Approximate values: calculated results with some random noise added.

Using approximate DFT (r2SCAN), we find that the migration barrier (in all three dimensions) for Te migration by the vacancy mechanism in SiC (F-43m, 3C, on Si's site, paired with a vacancy of Si, charge +1, unpaired electrons: 1) is 5.8 eV.
In the case of migration of the Hf<sub>Al</sub>–V<sub>Al</sub> pair in θ-Al<sub>2</sub>O<sub>3</sub> (2- charge state), the upper bound on the migration barrier (in all three dimensions) from approximate DFT (r2SCAN) is about 3.59 eV.
Modelling a SnS/MoS<sub>2</sub> van der Waals heterostructure with approximate r2SCAN+rVV10 with HSE06 band edges, one finds that the electron barrier from the lower sheet into the upper is about 1.13 eV.
Approximate r2SCAN with HSE06 band edges | PtGa<sub>2</sub>/BAs(001) (remark: this method failed a lab check: a barrier's change between two contacts on one III–V crystal; this method failed a lab check: a barrier's change between two nitrides or other such compounds on Si or Ge) | hole barrier | 0.21 eV
For a C substitutional on O complexed with a Zr substitutional on Al in sapphire (Al<sub>2</sub>O<sub>3</sub>) (remark: C_O–Zr_Al(-2) is lower with its parts further apart; C_O–Zr_Al(-2) has rearranged away from the named sites; the host may rearrange around C_O–Zr_Al(-2)), the transition level above valence band (-1/-2) expected from approximate PBE0 is 7.33 eV.
The approximate hybrid DFT (HSE06) result for the transition level above valence band (+2/0) of an As substitutional on Ge complexed with a Sb substitutional on Ge in rutile GeO<sub>2</sub> (P4<sub>2</sub>/mnm) is 3.49 eV.
Modelling B hopping between interstitial positions in zircon-type HfSiO<sub>4</sub> (1- charge state) with approximate hybrid DFT (HSE06), one finds that the migration barrier (along [0 1 0]) is about 1.29 eV.
For a N substitutional on O complexed with a La vacancy in hexagonal La<sub>2</sub>O<sub>3</sub> (P-3m1), the transition level above valence band (+2/+1) expected from approximate DFT (r2SCAN) is 1.64 eV.
In approximate dielectric-dependent hybrid+SOC, the hole barrier from the first layer into the second associated with the β-In<sub>0.25</sub>Ga<sub>1.75</sub>O<sub>3</sub>/β-Al<sub>0.25</sub>In<sub>0.25</sub>Ga<sub>1.5</sub>O<sub>3</sub> heterojunction, coherently strained to (010)-oriented β-Ga<sub>2</sub>O<sub>3</sub> (remark: this method failed a lab check: barrier for holes) is about -0.03 eV.
Note on InAs/In0.1875Ga0.8125As0.1875Sb0.8125 on GaP0.125Sb0.875(001): hole barrier from the first layer into the second with approximate HSE06+SOC is about -0.70 eV.
We consider a Ta substitutional on Hf complexed with an Y substitutional on Hf in ferroelectric orthorhombic HfO<sub>2</sub>, for which the approximate hybrid DFT (HSE06) transition level below conduction band (0/-1) is 1.4 eV.
